Machine-learning estimates, not calculations

1. crystalline InGaZnO4, with Ga and Zn ordered in rows, Ca at a site normally held by Ga directly beside a single Ge atom replacing Ga: ML-estimated HSE06 (remark: shallow levels aren't counted) transition level above valence band (+1/0) 0.24 eV
2. monoclinic HfO2 in P21/c, no. 14, complex of tellurium on the oxygen site and vanadium at an interstitial site: ML-predicted HSE06 (remark: shallow levels aren't counted) (-/2-) charge transition level above the VBM 5.5 eV
3. cubic BAs, As monovacancy and O substituting for As on neighbouring sites: ML-HSE06 binding energy (positive if they attract) (O_As(0) + v_As(0) → O_As–v_As(0)) 1.23 eV
4. zinc-blende ZnS, complex of Nb at a site normally held by Zn and Sn at a site normally held by Zn at nearest-neighbour separation: surrogate HSE06 (remark: shallow levels aren't counted) position of the +3/+1 level above the VBM 1.49 eV
5. ZB GaAs, S_As-Cr_i complex: ML-HSE06 binding energy of the neutral pair 0.35 eV
6. GeO2, Mo in interstitial configuration in the +3 charge state, rutile: ML-estimated r2SCAN activation energy for migration 2.04 eV
7. 2H-MoS2, single Sn atom replacing Mo as a nearest neighbour of a single Se atom replacing S: surrogate HSE06 binding energy (positive if they attract) (between neutral defects) -0.07 eV
8. wurtzite GaN in P63mc, nearest-neighbour configuration of one Mn atom in place of a host Ga atom and Na substituting for Ga: estimated HSE06 stabilization energy of the pair in Mn_Ga(0) + Na_Ga(-2) → Mn_Ga–Na_Ga(-2) 0.42 eV